Estimated by a model fitted to DFT

When Te on O's site next to Ti on Hf's site in monoclinic HfO2 (P21/c) is calculated with surrogate HSE06, the pairing energy for (Te_O-Ti_Hf)²⁻ formed from Te_O⁰ + Ti_Hf²⁻ (positive = bound) is 1 eV.
We ran ML-estimated HSE06 on Nb substituting for Zn neighboring Si substituting for Ga in monoclinic IGZO (#10) (long-range-ordered alloy) and found that its pairing energy for (Nb_Zn-Si_Ga)²⁺ formed from Nb_Zn¹⁺ + Si_Ga¹⁺ (positive = bound) is -0.19 eV.
When Mg substituting for Al neighboring a H interstitial defect in aluminum arsenide is calculated with surrogate HSE06, the pairing energy for neutral defects (positive = bound) is 2.35 eV.
When Mg substituting for Al neighboring a F interstitial defect in alpha-aluminum oxide (#167) is calculated with ML-estimated HSE06, the pairing energy for (Mg_Al-F_i)⁰ formed from Mg_Al¹⁻ + F_i¹⁺ (positive = bound) is 1.04 eV.
When Br substituting for N neighboring Hf substituting for Si in β-silicon nitride (#176) is calculated with ML-HSE06, the pairing energy for Fermi energy at mid-gap (positive = bound) is 0.38 eV.
When B substituting for In neighboring Ga substituting for P in indium phosphide is calculated with ML-HSE06, the pairing energy for (B_In-Ga_P)¹⁻ formed from B_In⁰ + Ga_P¹⁻ (positive = bound) is 0.53 eV.
We ran surrogate HSE06 on Nb substituting for Zr neighboring a vanadium interstitial defect in m-zirconium dioxide and found that its pairing energy for (Nb_Zr-vanadium_i)¹⁺ formed from Nb_Zr⁰ + vanadium_i¹⁺ (positive = bound) is 0.47 eV.
We ran ML-predicted HSE06 on Si substituting for Be neighboring Ti substituting for Be in wurtzite beryllium oxide (#186) and found that its pairing energy for (Si_Be-Ti_Be)⁴⁺ formed from Si_Be²⁺ + Ti_Be²⁺ (positive = bound) is -2.74 eV.
When F substituting for O neighboring a Co interstitial defect in C-type yttria is calculated with estimated HSE06, the pairing energy for (F_O-Co_i)³⁺ formed from F_O¹⁺ + Co_i²⁺ (positive = bound) is -0.6 eV.
When C substituting for B neighboring Ta substituting for B in h-boron nitride (#194) is calculated with surrogate HSE06, the pairing energy for (C_B-Ta_B)²⁺ formed from C_B¹⁺ + Ta_B¹⁺ (positive = bound) is -0.32 eV.
When Nb on C's site next to Sc on Si's site in 4H-SiC (P63mc) is calculated with estimated HSE06, the pairing energy for (Nb_C-Sc_Si)¹⁺ formed from Nb_C¹⁺ + Sc_Si⁰ (positive = bound) is 1.45 eV.
When Ge on Hf's site next to interstitial vanadium (V, which isn't a vacancy) in HfSiO4 (I41/amd) is calculated with ML-estimated HSE06, the pairing energy for (Ge_Hf-vanadium_i)¹⁻ formed from Ge_Hf²⁻ + vanadium_i¹⁺ (positive = bound) is 2.52 eV.
When Ag at a substitutional site neighboring Zn at a substitutional site in silicon is calculated with surrogate HSE06, the pairing energy for (Ag_Si-Zn_Si)⁰ formed from Ag_Si⁰ + Zn_Si⁰ (positive = bound) is 1.8 eV.
We ran ML-HSE06 on Cu on Zn's site next to interstitial F in wurtzite ZnO (P63mc) and found that its pairing energy for Fermi energy at the valence band edge (positive = bound) is 0.19 eV.
When Cu substituting for Ti neighboring N substituting for O in anatase titanium dioxide (#141) is calculated with ML-predicted HSE06, the pairing energy for (Cu_Ti-N_O)⁴⁺ formed from Cu_Ti¹⁻ + N_O⁵⁺ (positive = bound) is 2.69 eV.
We ran estimated HSE06 on La substituting for Al neighboring P substituting for N in aluminum nitride and found that its pairing energy for (La_Al-P_N)³⁺ formed from La_Al¹⁺ + P_N²⁺ (positive = bound) is 1.12 eV.
We ran ML-HSE06 on Ga on Sn's site next to W on Sn's site in alpha-SnO (P4/nmm) and found that its pairing energy for Fermi energy at the valence band edge (positive = bound) is 0.15 eV.
We ran ML-predicted HSE06 on Si substituting for Ga neighboring a Li interstitial defect in gallium nitride and found that its pairing energy for Fermi energy at the valence band edge (positive = bound) is -0.5 eV.
When B at a substitutional site neighboring a K interstitial defect in germanium is calculated with estimated HSE06, the pairing energy for Fermi energy at mid-gap (positive = bound) is 0.29 eV.
We ran ML-estimated HSE06 on B substituting for Mg neighboring antisite Mg on the O sublattice in magnesium oxide and found that its pairing energy for neutral defects (positive = bound) is 4.64 eV.
We ran surrogate HSE06 on Ga substituting for Zn neighboring a C interstitial defect in zinc selenide and found that its pairing energy for (Ga_Zn-C_i)¹⁻ formed from Ga_Zn¹⁺ + C_i¹⁻ + e⁻ (positive = bound) is 0.94 eV.
When Hf substituting for In neighboring a Na interstitial defect in CuAu-I ordered InGaAs2 (#115) (long-range-ordered alloy) is calculated with ML-estimated HSE06, the pairing energy for neutral defects (positive = bound) is -0.31 eV.
We ran ML-HSE06 on Ge substituting for La neighboring Nb substituting for La in hexagonal lanthana and found that its pairing energy for (Ge_La-Nb_La)⁵⁻ formed from Ge_La³⁻ + Nb_La²⁻ (positive = bound) is 0.19 eV.
We ran estimated HSE06 on Te substituting for O neighboring an O-site vacancy in alpha-quartz silica and found that its pairing energy for Fermi energy at the valence band edge (positive = bound) is -0.74 eV.